Calculated results with some random noise added

{"formula": "wurtzite GaN", "case": "complex of substitutional Ca on the Ga sublattice and a V_Ga vacancy", "xc": "approximate HSE06", "remark": "Ca_Ga–v_Ga can rearrange into a lower defect", "energy released by the reaction Ca_Ga(-1) + v_Ga(-2) → Ca_Ga–v_Ga(-3) [eV]": -0.32}
{"formula": "monoclinic HfO2", "sg": "P21/c", "case": "nearest-neighbor pair of an extra, interstitial Cu atom and Mg replacing a Hf atom", "xc": "approximate HSE06", "charge-conserving binding energy for Mg_Hf(0) + Cu_i(+2) → Mg_Hf–Cu_i(+2) [eV]": 0.76}
{"formula": "4H-SiC", "case": "B on Si's site next to S on C's site", "xc": "approximate HSE06", "binding energy (positive if they attract) (Fermi level at mid-gap) [eV]": 2.37}
{"formula": "alpha-Al2O3", "sg": "R-3c", "case": "substitutional C on the Al sublattice paired with substitutional Y on the Al sublattice", "xc": "approximate HSE06", "remark": "C_Al–Y_Al(-3) can rearrange into a lower defect; C_Al–Y_Al(-3) is lower with its parts further apart; C_Al–Y_Al(-3) has rearranged away from the named sites; the host may rearrange around C_Al(-3)", "energy lowering upon pairing, C_Al(-3) + Y_Al(0) → C_Al–Y_Al(-3) [eV]": 0.98}